Estimated by a model fitted to DFT

Q: What does surrogate r2SCAN+rVV10 give for tetragonal Cu2S(100) grown on orthorhombic MoO3(100)?
A: The work of separation is 0.48 J m-2.

Task: estimate the surrogate r2SCAN+rVV10 result for rhombohedral Pt3Te4(0001) grown on hexagonal ScTe(10-10).
Answer: work of separation 0.41 J m-2

Task: estimate the surrogate r2SCAN+rVV10 result for orthorhombic Ir2Si(010) grown on tetragonal Cr5B3(101).
Answer: work of separation 5.13 J m-2

Q: What does surrogate r2SCAN+rVV10 give for monoclinic MoO2(10-1) grown on cubic Na2Se(111) (remark: this method failed a lab check: work of separation)?
A: The work of separation is 0.62 J m-2.

Task: estimate the surrogate r2SCAN+rVV10 result for cubic SnF3(111) grown on cubic Ar(111).
Answer: work of separation 0.14 J m-2

Task: estimate the surrogate r2SCAN+rVV10 result for face-centered cubic Pt(100) grown on calcium ferrite-type SrIn2O4(001) (remark: this method failed a lab check: work of separation).
Answer: work of separation 1.91 J m-2

Q: What does surrogate r2SCAN+rVV10 give for face-centered cubic Au(110) grown on cubic HoTe(100)?
A: The work of separation is 1.95 J m-2.

Q: What does surrogate r2SCAN+rVV10 give for cubic Ca(110) grown on orthorhombic LaInO3(100) (remark: this method failed a lab check: work of separation)?
A: The work of separation is 2.23 J m-2.

Task: estimate the surrogate r2SCAN+rVV10 result for cubic BaNbO3(100) grown on orthorhombic YGe(010).
Answer: work of separation 2.8 J m-2

Task: estimate the surrogate r2SCAN+rVV10 result for orthorhombic Nb3B4(001) grown on anti-Ruddlesden-Popper Na4OI2(001) (remark: this method failed a lab check: work of separation).
Answer: work of separation 0.64 J m-2

Task: estimate the surrogate r2SCAN+rVV10 result for I41/a SrZnF4(101) on Fd-3m Si(100).
Answer: work of separation 1.35 J m-2

Q: What does surrogate r2SCAN+rVV10 give for rhombohedral ScAlCO(01-12) grown on tetragonal BaTe2(112)?
A: The work of separation is 0.94 J m-2.

Q: What does surrogate r2SCAN+rVV10 give for tetragonal Hf3Te2(001) grown on B2 TbZn(100)?
A: The work of separation is 1.84 J m-2.

Task: estimate the surrogate r2SCAN+rVV10 result for Cmcm YGe3(021) on F-43m ZnSe(110) (remark: this method failed a lab check: work of separation).
Answer: work of separation 0.84 J m-2

Task: estimate the surrogate r2SCAN+rVV10 result for bcc Cr(100) grown on orthorhombic P(010) (remark: this method failed a lab check: work of separation).
Answer: work of separation 3.02 J m-2

Task: estimate the surrogate r2SCAN+rVV10 result for H-phase Ti2AlN(10-10) grown on hexagonal BaAg5(10-10).
Answer: work of separation 1.52 J m-2